compound & space group & case & method & remark & defect formation energy at mid-gap [eV] \\
\hline
tetragonal YPO4 & I41/amd, no. 141 & point defect S_O, in the growth that favours it most & ML-r2SCAN with HSE06 band edges & further charges may be stable & 1.87 \\